Surrogate-model predictions

Formula, Theory, Remark, W_sep [J/m²]
tetragonal Nb3B2 (100)/zinc-blende ZnTe (110) junction, ML-estimated r2SCAN+rVV10, this method failed a lab check: work of separation, 1.84
Cu (111) deposited on TaN-ended Ta2N (10−11), ML-estimated r2SCAN+rVV10, "this method has passed no lab check, and failed one on pairs that react", 2.6
Ru (0001) deposited on Bi2O3 (−101), ML-estimated r2SCAN+rVV10, this method failed a lab check: a work of adhesion's change between two substrates, 1.4
rhombohedral PdCoO2 (01-12)/cubic Li2S (110) junction, ML-estimated r2SCAN+rVV10, this method failed a lab check: work of separation, 0.93
Fm-3m ZrN(100) on P-3m1 SrMg2Sb2(10-11), ML-estimated r2SCAN+rVV10, this method failed a lab check: work of separation, 0.87
P4/mbm Ta3B2(111) on I-42d AgInS2(110), ML-estimated r2SCAN+rVV10, this method failed a lab check: work of separation, 2.84
Tl (0001) deposited on Sn-ended SrSnO3 (010), ML-estimated r2SCAN+rVV10, this method failed a lab check: a work of adhesion's change between two substrates, 0.94
perovskite Ti3AlC (100)/cubic BAs (100) junction, ML-estimated r2SCAN+rVV10, this method failed a lab check: work of separation, 2.9